At the ML-r2SCAN+rVV10 level, P42/mnm RuO2(110) on P63/mmc Ho(0001) (remark: this method failed a lab check) shows a work of separation of 6.1 J/m².
According to ML-r2SCAN+rVV10, a sodium(110) (Im-3m)/hafnium disulfide (0001) (P-3m1) stack (remark: this method failed a lab check) has a work of separation of 1.0 J/m².
According to ML-r2SCAN+rVV10, Cm ScAl3N4(010) [wurtzite (11-20)] on P-6c2 BaTiSi3O9(0001) (remark: this method failed a lab check) has a work of separation of 2.2 J/m².
According to ML-r2SCAN+rVV10, a sodium(111) (Im-3m)/lanthanum oxysulfide (0001) (P-3m1) stack, coincidence cell 3 (remark: this method failed a lab check) has a work of separation of 0.4 J/m².
At the ML-r2SCAN+rVV10 level, Pbcn Mo2C(010) on Pm-3m BaSnO3(100) (remark: this method failed a lab check) shows a work of separation of 3.1 J/m².
At the ML-r2SCAN+rVV10 level, Pnma CoB(210) on Fm-3m TiN(100) (remark: this method failed a lab check) shows a work of separation of 2.3 J/m².
At the ML-r2SCAN+rVV10 level, a KYS2(10-14) (R-3m)/bismuth metasilicate (100) (Cmc21) stack (remark: this method failed a lab check) shows a work of separation of 1.1 J/m².
At the ML-r2SCAN+rVV10 level, a tantalum(100) (Im-3m)/arsenic pentoxide (100) (P212121) stack (remark: this method failed a lab check) shows a work of separation of 6.2 J/m².
According to ML-r2SCAN+rVV10, I-4 Ni3P(110) on P312 SrGeTeO6(0001) (remark: this method failed a lab check) has a work of separation of 0.5 J/m².
At the ML-r2SCAN+rVV10 level, a calcium titanate (010) (Pnma)/dicopper tin trisulfide (010) (Cc) stack (remark: this method failed a lab check) shows a work of separation of 0.9 J/m².
According to ML-r2SCAN+rVV10, a copper aluminum oxide (01-12) (R-3m)/osmium monosilicide (110) (P213) stack (remark: this method failed a lab check) has a work of separation of 1.5 J/m².
According to ML-r2SCAN+rVV10, a calcium iodide (0001) (P-3m1)/titanium disilicide (001) (Cmcm) stack, coincidence cell 3 (remark: this method failed a lab check) has a work of separation of 0.3 J/m².
At the ML-r2SCAN+rVV10 level, a platinum(111) (Fm-3m)/FeCo(110) (Pm-3m) stack (remark: this method failed a lab check) shows a work of separation of 4.9 J/m².
According to ML-r2SCAN+rVV10, a copper indium diselenide (101) (I-42d)/Ga3PO7(11-20) (R3m) stack (remark: this method failed a lab check) has a work of separation of 1.3 J/m².
At the ML-r2SCAN+rVV10 level, a cadmium selenide (110) (F-43m)/bismuth diselenide (100) (C2/m) stack (remark: this method failed a lab check) shows a work of separation of 0.6 J/m².
At the ML-r2SCAN+rVV10 level, a NbIr3(100) (Pm-3m)/copper(110) (Fm-3m) stack, coincidence cell 3 (remark: this method failed a lab check) shows a work of separation of 4.1 J/m².